Neural-network predictions for materials that may not exist

formula	symmetry	system	theory	remark	result
GdNpO4(001) surface	P4/mmm	-	ML-DFT (r2SCAN)	-	surface energy 1.0 J/m2
Ru3Pt4	Immm	-	ML-DFT (r2SCAN)	-	estimated band gap 0.0 eV
SrPd3AgAu	P-6m2	-	ML-DFT-PBEsol	-	phonon-limited resistivity at 300 K 13 μΩ cm
Ag2MgSiTeSe3	Cm	-	ML-DFT (r2SCAN)	-	mean lattice thermal conductivity with one isotope of each element at 300 K by the Boltzmann equation in r2SCAN 0.7 W/(m K)
CoSn2/Ge (111) stack	-	-	ML-r2SCAN with HSE06 band edges	this method failed a lab check	electron barrier 0.7 eV
NaMn2ScO4	R-3m	-	ML-r2SCAN+U	-	estimated band gap 2.8 eV
La2Bi2O7	Pca21	-	ML-DFT (r2SCAN)	-	electronic permittivity by r2SCAN 5.4
β-Al0.75In0.5Ga0.75O3/β-Al1.25Ga0.75O3 on β-Ga2O3(−201)	-	-	an ML model of a dielectric-dependent hybrid + spin-orbit coupling	this method failed a lab check	hole barrier from the first layer into the second 0.6 eV
Ta2O5(110) surface	Cmcm	from the bulk band edges	ML-hybrid DFT (HSE06)	-	ionization energy 7.9 eV
Pb (111) (Fm-3m) contact on CaS (100) (Fm-3m)	-	-	ML-r2SCAN+rVV10 with HSE06 band edges	this method failed a lab check	electron barrier 1.1 eV
amorphous aluminum-barium-selenium (37 at.% Al, 4 at.% Ba and 59 at.% Se)	-	-	ML-DFT (r2SCAN)	a learned potential made the glass	static dielectric constant 10
a-Si13.1Ti12.1Zr7Ga1.3O66.4	-	-	ML-r2SCAN+rVV10	a learned potential made the glass	formation energy -3.2 eV/atom
CaLuSi2(10-1) surface	P21/m	-	ML-DFT (r2SCAN)	-	work function 2.5 eV
Cu3Au (111)/orthorhombic perovskite-structured LaScO3 (001)	-	-	ML-r2SCAN+rVV10	this method failed a lab check	work of separation 1.1 J/m²
GeAs4Se8	P-4	-	ML-DFT (r2SCAN)	-	electronic permittivity by r2SCAN 8.0
a-Si25.9Sc15.2O27.1N31.8	-	-	ML-r2SCAN+rVV10	a learned potential made the glass	density 3.2 g/cm³
SrSn0.25Ti0.75O3/NaTaO3 on a (001) BaHf0.25Ti0.75O3 substrate	-	-	an ML model of a dielectric-dependent hybrid + spin-orbit coupling	this method failed a lab check	hole barrier from the first layer into the second 0.1 eV
TiMnMgGa	F-43m	-	ML-DFT (r2SCAN)	-	estimated band gap 0.0 eV
In0.5Al0.5As/Al0.75Ga0.25As0.8125Sb0.1875 on a (001) InP substrate	-	-	ML-HSE06 + spin-orbit coupling	this method failed a lab check	electron barrier from the first layer into the second 0.3 eV
NiCr5S8	P2/m	-	ML-hybrid DFT (HSE06)	-	estimated band gap 0.2 eV
InSbO4·H2O(1-10) surface	P-1	from the bulk band edges	ML-hybrid DFT (HSE06)	-	ionization energy 8.3 eV
NaPt3Be2	P4/mmm	Pt_Be + Be_Pt antisite pair, charge: 0	ML-DFT (r2SCAN)	-	energy to exchange two nearby atoms 2.1 eV
Rb2Mn(IO3)6	R-3	-	ML-DFT (r2SCAN)	without LO-TO splitting	top optical phonon 814 cm-1
Y6IrTe5	C2/m	-	ML-hybrid DFT (HSE06)	-	estimated band gap 0.0 eV
Ti4Cu4Si3Te(11-22) surface	P-31m	-	ML-RPBE	-	adsorption energy of H by RPBE -0.4 eV
NaAuS	C2/m	Ho on Na's site	ML-r2SCAN+rVV10 with HSE06 band edges	further charges may be stable; 4f levels left out	transition level above valence band (0/-1) 2.3 eV
Cs3GeTe3	C2/c	-	ML-DFT (r2SCAN)	-	electronic permittivity by r2SCAN 5.0
Ba3Cu2O5	Immm	neutral V(Cu) defect, Cu-rich	ML-DFT (r2SCAN)	-	defect formation energy 1.5 eV
crystalline RuW on amorphous ZrO2	-	-	ML-DFT (r2SCAN)	a learned potential made the glass; this method failed a lab check	effective work function 4.1 eV
amorphous Al58Sc25Si17 oxynitride with 50% N	-	-	ML-r2SCAN with HSE06's shift	a learned potential made the glass; this method failed a lab check	estimated Tauc gap 4.3 eV
SrNiGeBi2TeSe5	P-1	neutral V(Se) defect, Se-rich	ML-r2SCAN+rVV10	-	defect formation energy 1.9 eV
MgC2S4·2H2O	C2/c	-	ML-r2SCAN+U+rVV10	without LO-TO splitting	top optical phonon 3533 cm-1